Estimated by a model fitted to DFT

1. monoclinic HfO₂ (space group P2₁/c), Zr_Hf-Hᵢ associate: estimated HSE06 (remark: shallow levels aren't counted) charge-state transition level (+/-) referenced to the VBM 4 eV